Q: What does ML-r2SCAN and r2SCAN+rVV10 give for orthorhombic PaOCl3 (#56)?
A: The electronic dipole polarizability is 13.6 Å³ per formula unit.

Q: What does ML-HSE give for cubic Ba2YSbO6 (#225)?
A: The electronic dipole polarizability is 17.2 Å³ per formula unit.

Task: estimate the ML-r²SCAN result for tetragonal RbNa2BN2 (#139).
Answer: electronic dipole polarizability 9.7 Å³ per formula unit

Task: estimate the ML-r2SCAN and r2SCAN+rVV10 result for monoclinic As2S5 (#11).
Answer: electronic dipole polarizability 26.7 Å³ per formula unit

Q: What does ML-HSE give for monoclinic barium calcium nitride (BaCaN2) (#12)?
A: The electronic dipole polarizability is 12.5 Å³ per formula unit.

Q: What does ML-HSE give for triclinic C10H8N2O4Zn (#2)?
A: The electronic dipole polarizability is 22.5 Å³ per formula unit.

Task: estimate the ML-r²SCAN result for Ra3Lu2Te2O4 (I4/mmm).
Answer: electronic dipole polarizability 38.9 Å³ per formula unit

Q: What does ML-HSE give for Mn3Zr2Te5 (I-43m)?
A: The electronic dipole polarizability is 49.8 Å³ per formula unit.

Task: estimate the ML-HSE result for Rb4V2SnGeF12 (P2221).
Answer: electronic dipole polarizability 28.5 Å³ per formula unit

Q: What does ML-HSE give for monoclinic lanthanum yttrium manganese selenide (LaYMn2Se4) (#10)?
A: The electronic dipole polarizability is 29.7 Å³ per formula unit.

Task: estimate the ML-HSE result for triclinic C24H22CoN8O4S2 (#2).
Answer: electronic dipole polarizability 49.2 Å³ per formula unit

Task: estimate the ML-HSE result for SrGaAsS4 (Pnma).
Answer: electronic dipole polarizability 23.9 Å³ per formula unit

Task: estimate the ML-HSE result for rhombohedral sodium scandium oxide (NaScO2) (#166).
Answer: electronic dipole polarizability 4.97 Å³ per formula unit

Task: estimate the ML-HSE result for trigonal SrPdTeO6 (#163).
Answer: electronic dipole polarizability 15.2 Å³ per formula unit

Task: estimate the ML-HSE result for Ba10CuB5N12 (Cm).
Answer: electronic dipole polarizability 62.4 Å³ per formula unit

Task: estimate the ML-r2SCAN+U+rVV10 and HSE06 result for Cs2WBr6 (Fm-3m).
Answer: electronic dipole polarizability 33.7 Å³ per formula unit

Task: estimate the ML-r²SCAN result for monoclinic barium calcium germanide (BaCaGe2) (#14).
Answer: electronic dipole polarizability 22.9 Å³ per formula unit

Task: estimate the ML-r2SCAN+rVV10 and PBEsol+U result for orthorhombic thallium platinum uranium sulfide (Tl2Pt3US6) (#69).
Answer: electronic dipole polarizability 50.3 Å³ per formula unit

Q: What does ML-r²SCAN give for monoclinic AgIn(CO3)2 (#15)?
A: The electronic dipole polarizability is 11.7 Å³ per formula unit.

Q: What does ML-HSE give for rhombohedral CsBi(SO4)2 (#148)?
A: The electronic dipole polarizability is 17.8 Å³ per formula unit.

Q: What does ML-HSE give for triclinic copper rhodium fluoride (CuRh2F12) (#2)?
A: The electronic dipole polarizability is 19.9 Å³ per formula unit.

Q: What does ML-r²SCAN give for hexagonal barium strontium aluminum phosphide (BaSrAl4P4) (#194)?
A: The electronic dipole polarizability is 36.2 Å³ per formula unit.

Task: estimate the ML-HSE result for orthorhombic calcium silver vanadium oxide (CaAgVO4) (#74).
Answer: electronic dipole polarizability 11.4 Å³ per formula unit

Q: What does ML-r2SCAN+U and HSE06 give for rhombohedral LaPm3(BO3)4 (#155)?
A: The electronic dipole polarizability is 25.5 Å³ per formula unit.